Rough figures, taken from calculations and perturbed at random

approximate hybrid DFT (HSE06) predicts that the complex formed by an aluminum atom occupying a silicon lattice site and a boron atom occupying a silicon lattice site in sinoite (disilicon dinitride oxide) has a trap level Et − Ev (1-/2-) of 1.72 eV. approximate hybrid DFT (HSE06) predicts that the complex formed by a gallium atom occupying a zinc lattice site and a hydrogen interstitial defect in zincite (zinc(II) oxide) (remark: at or just beyond a band edge in HSE06) has a trap depth Ec − Et (2+/0) of -0.04 eV. approximate hybrid DFT (HSE06) gives Zn on Si's site next to Zn on Si's site in diamond cubic Si in Fd-3m a trap depth Ec − Et (0/1-) of 0.95 eV. approximate hybrid DFT (HSE06) predicts that the complex formed by an aluminum atom occupying a silicon lattice site and a magnesium atom occupying a silicon lattice site in 4H-silicon carbide has a trap level Et − Ev (0/1-) of 0.53 eV. approximate hybrid DFT (HSE06) gives Al on Zr's site next to a vacancy of O in monoclinic ZrO2 in P21/c a binding energy Eb (neutral defects, energy released on pairing) of 3.45 eV. approximate hybrid DFT (HSE06) gives the complex formed by a tin atom occupying a hafnium lattice site and a tin atom occupying a hafnium lattice site in monoclinic hafnium dioxide in P2₁/c, no. 14 (remark: some electrons of Sn_Hf–Sn_Hf(-4) may be the host's own; the host may rearrange around Sn_Hf–Sn_Hf(-4)) a trap level Et − Ev (2-/4-) of 5.12 eV. approximate hybrid DFT (HSE06) gives the complex formed by an aluminum atom occupying a hafnium lattice site and a tantalum atom occupying a hafnium lattice site in HZO in Pc, no. 7 (chemically ordered alloy) a trap depth Ec − Et (0/1-) of 0.35 eV. approximate hybrid DFT (HSE06) gives the complex formed by a magnesium atom occupying a titanium lattice site and an oxygen monovacancy in anatase titania a binding energy Eb (neutral defects, energy released on pairing) of 5.18 eV. approximate DFT (r2SCAN) predicts that Sn migration by the interstitial mechanism in BAs in F-43m (zinc-blende, charge 0) has a 3D migration barrier of 2.27 eV. approximate hybrid DFT (HSE06) gives the complex formed by a zinc atom occupying a gallium lattice site and a gallium monovacancy in beta-gallia (remark: Zn_Ga–v_Ga(+2) can rearrange into a lower defect; the host may rearrange around Zn_Ga–v_Ga(+2); Zn_Ga–v_Ga(+1) can rearrange into a lower defect; the host may rearrange around Zn_Ga–v_Ga(+1); Zn_Ga–v_Ga can rearrange into a lower defect) a trap level Et − Ev (2+/1+) of 0.2 eV. approximate hybrid DFT (HSE06) predicts that B on Si's site next to N on O's site in alpha-quartz SiO2 in P3221 (remark: B_Si–N_O(+3) may not be converged; B_Si–N_O(+2) has rearranged away from the named sites; the host may rearrange around B_Si–N_O(+2); the host may rearrange around B_Si–N_O(+3)) has a trap level Et − Ev (3+/2+) of 0.3 eV. approximate hybrid DFT (HSE06) gives the complex formed by silicon on the hafnium site and silicon on the hafnium site in hafnon (hafnium orthosilicate) a trap level Et − Ev (3+/2+) of 0.16 eV. approximate hybrid DFT (HSE06) gives the complex formed by a magnesium atom occupying an indium lattice site and an indium monovacancy in cubic indium(III) phosphide in F4̄3m, no. 216 (remark: Mg_In–v_In(0) can rearrange into a lower defect; the host may rearrange around Mg_In–v_In(0); Mg_In–v_In can rearrange into a lower defect; v_In(0) can rearrange into a lower defect; the host may rearrange around v_In(0); v_In can rearrange into a lower defect) a binding energy Eb ((Mg_{In}–V_{In})⁰ from Mg_{In}¹⁻ + V_{In}⁰ + h⁺, energy released on pairing) of 1.89 eV. approximate hybrid DFT (HSE06) predicts that the complex formed by a silicon atom occupying a gallium lattice site and a silicon atom occupying an indium lattice site in CuAu-I ordered InGaAs₂ (chemically ordered alloy) (remark: Si_Ga–Si_In(+2) can rearrange into a lower defect) has a binding energy Eb (neutral defects, energy released on pairing) of 0.18 eV. approximate DFT (r2SCAN) predicts that Pd migration by the interstitial mechanism in LaAlO3 in R-3c (rhombohedral, charge +2) has a 3D migration barrier of 3.34 eV. approximate hybrid DFT (HSE06) predicts that the complex formed by a scandium atom occupying a gallium lattice site and a beryllium interstitial defect in hexagonal gallium(III) nitride has a binding energy Eb (neutral defects, energy released on pairing) of 0.78 eV. approximate hybrid DFT (HSE06) predicts that a hafnium atom occupying an aluminum lattice site in theta-aluminium oxide has a trap level Et − Ev (0/1-) of 6.02 eV. approximate DFT (r2SCAN) gives Re migration by the vacancy mechanism in TaN in P-6m2 (WC-type, on Ta's site, paired with a vacancy of Ta) a migration energy in the (0 0 1) plane of 3.23 eV. approximate hybrid DFT (HSE06) gives a silicon-vacancy complex in cubic diamond (carbon) a binding energy Eb (neutral defects, energy released on pairing) of 4.86 eV. approximate hybrid DFT (HSE06) predicts that the complex formed by a lanthanum atom occupying a calcium lattice site and a calcium monovacancy in calcium fluoride in Fm3̄m, no. 225 has a binding energy Eb ((La_{Ca}–V_{Ca})⁰ from La_{Ca}¹⁺ + V_{Ca}¹⁻, energy released on pairing) of 1.1 eV. approximate hybrid DFT (HSE06) predicts that the complex formed by a phosphorus atom occupying a sulfur lattice site and a tantalum atom occupying a molybdenum lattice site in 2H-molybdenum(IV) sulfide has a binding energy Eb ((P_{S}–Ta_{Mo})⁰ from P_{S}¹⁻ + Ta_{Mo}¹⁻ + 2 h⁺, energy released on pairing) of 0.29 eV. approximate DFT (r2SCAN) gives Ta migration by the interstitial mechanism in ZrSiO4 in I41/amd (zircon-type, charge +2, unpaired electrons: 1) an E_mig along [0 0 1] of 0.8 eV. approximate hybrid DFT (HSE06) predicts that the complex formed by a tin monovacancy and a hydrogen interstitial defect in cassiterite (stannic oxide) (remark: the host may rearrange around v_Sn–H_i(0); v_Sn–H_i can rearrange into a lower defect; v_Sn(0) can rearrange into a lower defect; the host may rearrange around v_Sn(0); v_Sn can rearrange into a lower defect) has a binding energy Eb (neutral defects, energy released on pairing) of 2.99 eV. approximate hybrid DFT (HSE06) predicts that the complex formed by a nitrogen atom occupying an oxygen lattice site and a nitrogen atom occupying an oxygen lattice site in hexagonal lanthanum(III) oxide in P3̄m1, no. 164 (remark: the host may rearrange around N_O(+2); the host may rearrange around N_O(+1); a level of N_O–N_O may be missing) has a binding energy Eb ((N_{O}–N_{O})³⁺ from N_{O}¹⁺ + N_{O}²⁺, energy released on pairing) of 3.79 eV. approximate hybrid DFT (HSE06) predicts that the complex formed by a carbon atom occupying a nitrogen lattice site and a zirconium atom occupying an aluminum lattice site in wurtzite aluminum nitride has a binding energy Eb ((C_{N}–Zr_{Al})¹⁻ from C_{N}¹⁻ + Zr_{Al}⁰, energy released on pairing) of 0.55 eV. approximate hybrid DFT (HSE06) gives the complex formed by an oxygen atom occupying a selenium lattice site and a tantalum atom occupying a tungsten lattice site in 2H-tungsten diselenide a trap depth Ec − Et (0/1-) of 1.34 eV. approximate DFT (r2SCAN) predicts that the indium–vacancy pair moving on the niobium sublattice in bcc niobium metal has a 3D migration barrier of 0.26 eV. approximate DFT (r2SCAN) gives diffusion of interstitial nitrogen in fcc metallic rhodium a 3D migration barrier of 0.87 eV. approximate hybrid DFT (HSE06) gives the complex formed by a carbon atom occupying a nitrogen lattice site and a magnesium atom occupying a silicon lattice site in beta-silicon nitride in P6₃/m, no. 176 (remark: C_N–Mg_Si can rearrange into a lower defect) a binding energy Eb (neutral defects, energy released on pairing) of 1.54 eV. approximate hybrid DFT (HSE06) gives diffusion of interstitial ruthenium in tetragonal strontium titanium oxide (q=+4, unpaired electrons: 2) (remark: The search reached its limit of time before it had tried every likely hop, so a lower path is likelier than usual; The test that the top is a first-order saddle didn't settle) a 3D migration barrier of 0.46 eV. approximate hybrid DFT (HSE06) gives N on Te's site next to a vacancy of Zn in ZnTe in F-43m (remark: N_Te–v_Zn can rearrange into a lower defect) a binding energy Eb (EF at the CBM, energy released on pairing) of -1.07 eV.